Learned estimates of DFT results for real and hypothetical materials.

* orthorhombic As2Fe2MnO11Sn in Pnma, #62: ML-r2SCAN+U K0 126 GPa
* monoclinic Be2MgS3 in Cc, #9, substitutional Sc on the Mg site, in the growth regime where the defect forms most readily: ML-r2SCAN with HSE06 band edges (remark: further charges may be stable) defect formation enthalpy with the Fermi energy at midgap 0.66 eV
* tetragonal CdCu3NaSb2Se7 in I4/m, #87: ML-r2SCAN meta-GGA ε∞ 13.2
* PbHf0.75Ge0.25O3/SrHf0.25Ti0.75O3 on BaSn0.5Ti0.5O3(001): an ML model of a dielectric-dependent hybrid+SOC (remark: this method failed a lab check) hole barrier from the first layer into the second layer 0.64 eV
* Rh3GaAs2 in P21/m, (001) surface: an ML model of the study of adsorption in HSE06 (starting from r2SCAN+rVV10's structures) adsorption energy E_ads of C at the HSE06 level 2.48 eV
* film of CdBr2 (0001) (P6_3mc) [4H polytype] on NaLaS2 (0001) (R-3m): ML-r2SCAN+rVV10 with HSE06 band edges hole barrier from the film into the substrate -3.23 eV
* hexagonal Bi2FeGd6 in P-62m, #189: ML-r2SCAN+rVV10 Drude plasma frequency 1.72 eV
* monoclinic FeNaO12S3Sr in C2/c, #15: ML-r2SCAN+U estimated VBM–CBM gap 2.62 eV